Surrogate-model predictions

monoclinic HfO2 (P21/c), Ta on Hf's site next to W on Hf's site by ML-HSE06 hybrid DFT (remark: shallow levels aren't counted) -> E<sub>c</sub> − ε(+/0) 1.19 eV
β-Si3N4 (P63/m), La on Si's site next to Ti on Si's site by ML-estimated HSE06 hybrid DFT -> complex binding energy for La<sub>Si</sub><sup>+</sup> + Ti<sub>Si</sub><sup>0</sup> -> (La<sub>Si</sub>-Ti<sub>Si</sub>)<sup>+</sup> (> 0 is attractive) 0.54 eV
Si-I, W–W defect pair (W<sub>Si</sub>–W<sub>Si</sub>) by surrogate HSE06 hybrid DFT -> complex binding energy for W<sub>Si</sub><sup>0</sup> + W<sub>Si</sub><sup>+</sup> -> (W<sub>Si</sub>-W<sub>Si</sub>)<sup>+</sup> (> 0 is attractive) 1.17 eV
zinc-blende GaAs (F-43m), Al on Ga's site next to S on As's site by ML-predicted HSE06 hybrid DFT -> complex binding energy for Fermi level in the middle of the gap (> 0 is attractive) 0.07 eV
monoclinic ZrO<sub>2</sub>, Mn–N defect pair (Mn<sub>Zr</sub>–N<sub>O</sub>) by ML-predicted HSE06 hybrid DFT -> complex binding energy for neutral pair from neutral constituents (> 0 is attractive) 1.15 eV
α-quartz SiO2 (P3221), Fe on Si's site next to Ge on Si's site by surrogate HSE06 hybrid DFT -> complex binding energy for Fe<sub>Si</sub><sup>-</sup> + Ge<sub>Si</sub><sup>-</sup> -> (Fe<sub>Si</sub>-Ge<sub>Si</sub>)<sup>2-</sup> (> 0 is attractive) -0.54 eV
beta-Ga2O3 (C2/m), C on Ga's site next to interstitial O by ML-estimated HSE06 hybrid DFT -> complex binding energy for C<sub>Ga</sub><sup>2+</sup> + O<sub>i</sub><sup>+</sup> -> (C<sub>Ga</sub>-O<sub>i</sub>)<sup>3+</sup> (> 0 is attractive) 0.99 eV
4H-SiC (P6<sub>3</sub>mc), N–Te defect pair (N<sub>C</sub>–Te<sub>Si</sub>) by ML-predicted HSE06 hybrid DFT (remark: shallow levels aren't counted) -> ε(2+/+) − E<sub>v</sub> 1.11 eV